# A fitted model's guesses for real and hypothetical materials (not simulated directly)

Formula & Space group & Case & Theory & Remark & Result \\
\hline
a-SiO$_{2}$/(B,Sc)O$_{x}$/a-HfO$_{2}$ (B:Sc = 75:25 in the interlayer) & - & - & ML-DFT (r2SCAN) & a learned potential made the glass; this method failed a lab check; the HfO2 is largely crystalline & threshold shift -0.187 V \\
ZnAg$_{2}$Ba$_{3}$ & Pnma & (011) facet & ML-DFT (r2SCAN) & - & work function 2.24 eV \\
LaHfTaO6 & P21/c & neutral O vacancy, O-rich & ML-r²SCAN+rVV10 & - & formation energy 6.60 eV \\
BaMg2Sb2 & P-3m1 & (11-22) surface & an ML model of the study of adsorption in HSE06 (starting from r²SCAN's structures) & - & adsorption energy of O by HSE06 0.39 eV \\
ordered Cs$_{0.5}$Na$_{0.5}$Al & Cmcm & - & ML-hybrid DFT (HSE06) & - & estimated band gap 0.13 eV \\
non-crystalline (SiO$_{2}$)$_{0.701}$(K$_{2}$O)$_{0.279}$(Li$_{2}$O)$_{0.019}$ & - & - & ML-r²SCAN+rVV10 & a learned potential made the glass & density 2.35 g/cm³ \\
NaGaSe$_{2}$O$_{6}$ & Pnma & - & ML-DFT (r2SCAN) & - & hole mass 3.07 m_e \\
RuCrV$_{4}$ & P3m1 & - & ML-DFT (r2SCAN) & - & bulk modulus 212 GPa \\
AuIn$_{7}$Na$_{3}$Rb$_{21}$S$_{16}$O$_{8}$ & P$\bar{1}$ & - & ML-r²SCAN+U, with HSE06's ε∞ & - & static dielectric constant 8.6 \\
crystalline Al3NiN4 on amorphous Al2O3 with 4.5 O/nm² between them & - & - & ML-DFT (r2SCAN) & a learned potential made the glass; this method failed a lab check & effective work function 4.77 eV \\
AlGaN (25% Al)–InAlN (37.5% In) heterointerface grown on GaN(10$\bar{1}$0) & - & - & ML-HSE06 with spin–orbit coupling & this method failed a lab check & hole barrier from the first layer into the second -0.15 eV \\
Sc$_{3}$Y$_{3}$SbTe$_{2}$S$_{2}$ & P4/mmm & - & ML-DFT (r2SCAN) & - & formation energy -1.59 eV/atom \\
MnZn$_{3}$S$_{4}$ & P$\bar{4}$m2 & - & ML-DFT (r2SCAN) & - & mean electron effective mass 0.48 m_e \\
Ag$_{3}$AlAs$_{2}$S$_{4}$O$_{4}$ & P2/c & - & ML-hybrid DFT (HSE06) & - & electronic permittivity 4.51 \\
Hg$_{2}$Ag$_{7}$Y$_{3}$ & C2/m & (31$\bar{1}$) facet & ML-DFT (r2SCAN) & - & surface energy 1.00 J/m2 \\
AgReO4 & I41/a & - & ML-HSE06, on the structure from r²SCAN+rVV10 & - & electronic permittivity in HSE06 4.04 \\
TiO$_{2}$ (110) [P4$_{2}$/mnm] contacted by Pd$_{20}$Te$_{7}$ (10$\bar{1}$1) [R$\bar{3}$] & - & - & ML-r²SCAN+rVV10 with HSE06 band edges & this method failed a lab check & electron barrier 0.50 eV \\
MgRb$_{2}$I$_{4}$ & P2$_{1}$/m & hydrogen interstitial (H$_{\mathrm{i}}$), at the chemical potential limit most favorable to the defect & ML-r²SCAN with HSE06 band edges & further charges may be stable & formation energy with Fermi level in mid gap 2.23 eV \\
non-crystalline Hf$_{0.63}$Al$_{0.37}$O$_{0.851}$N$_{0.642}$ & - & - & ML-r²SCAN+rVV10 & a learned potential made the glass & formation energy -2.66 eV/atom \\
FeNi$_{3}$B$_{2}$Ir$_{6}$Rh$_{2}$ & P$\bar{4}$ & - & ML-DFT (r2SCAN) & - & plasma frequency 2.98 eV \\
TiTl$_{2}$BrCl$_{5}$ & I4mm & - & ML-r²SCAN+rVV10 & - & hole mass 1.14 m_e \\
monolayer HfSe$_{2}$ contacted by Nb (110) & - & - & ML-r²SCAN+rVV10 & - & unrelaxed work of separation 1.80 J/m² \\
non-crystalline Al$_{0.85}$Sr$_{0.15}$O$_{0.773}$N$_{0.435}$ & - & - & an ML model of a learned potential & - & density 3.28 g/cm³ \\
Ca$_{3}$GeSe$_{4}$ & Pmm2 & - & ML-r²SCAN and r²SCAN+rVV10 & - & electronic permittivity 7.90 \\